Neural-network predictions for real and hypothetical materials

ML-r2SCAN run on Ca2PdFe3Zn4 [P-4m2] finished: E_form = -0.10 eV atom⁻¹